NaO6TaW (#146), neutral O vacancy defect (Vac_{O}), μ_O at the O-rich limit / ML-DFT (r2SCAN) / formation enthalpy 5.43 eV
SrSb2O6(10-12) grown on In2S3(001) / ML-r²SCAN+rVV10 with HSE06 band edges / VBO (SrSb2O6 − In2S3) -2.11 eV
In3YP4 (P-43m), neutral In vacancy, In-rich / ML-DFT (r2SCAN) / formation enthalpy 4.28 eV
glassy Al0.74Si0.21Sc0.05O1.6 / an ML model of a learned potential / ρ_mass 2.81 g/cm3
Sb (R-3m), dilute P solute / ML-r²SCAN+rVV10 / solution enthalpy referenced to the pure solute element 0.44 eV
BaSb2F12 (barium hexafluoroantimonate) (#2), (1-10) surface, from the bulk band edges / ML-r²SCAN+rVV10 / VBM depth below vacuum 10.82 eV
Sr0.5Pb0.5Sn0.75Ti0.25O3–Pb0.5Sr0.5HfO3 heterointerface, strained to KTa0.5Nb0.5O3 (001) / an ML model of a dielectric-dependent hybrid+SOC (remark: this method failed a lab check) / CBO (Sr0.5Pb0.5HfO3 − Sr0.5Pb0.5Sn0.75Ti0.25O3) 0.04 eV
glassy Te0.55S0.28Ge0.09Sb0.08 / ML-hybrid DFT (HSE06) (remark: a learned potential made the glass) / predicted bandgap without tail states 1.48 eV
(010)-oriented As2La4O3S6 surface (#45), from the bulk band edges / ML-hybrid DFT (HSE06) / VBM depth below vacuum 5.95 eV
Ca2Cl2FI2Li (#2) / ML-hybrid DFT (HSE06) / predicted VBM–CBM gap 5.32 eV
MgNi3Si2 (#12) / ML-DFT (r2SCAN) / room-temperature resistivity 24.2 μΩ cm
Cu2MgSiTeSe3 (P1) / ML-DFT (r2SCAN) / clamped-ion dielectric permittivity ε(∞) 7.74
amorphous Al51Zn36Sn13 oxide / ML-r²SCAN+rVV10 (remark: a learned potential made the glass) / per-atom formation energy -2.47 eV atom⁻¹
1L GeS in contact with 1T-TaS2 / ML-r²SCAN+rVV10 with HSE06 band edges (remark: this method failed a lab check) / n-type Schottky barrier height 1.94 eV
HgSe4Zn3 (#31), Li-on-Zn substitution (Li_{Zn}), in the growth environment that most promotes this defect / ML-r²SCAN+rVV10 with HSE06 band edges (remark: further charges may be stable) / formation energy for EF in the middle of the band gap 0.07 eV
AlCoO9TeTi2 (#10) / ML-hybrid DFT (HSE06) / clamped-ion dielectric permittivity ε(∞) 4.83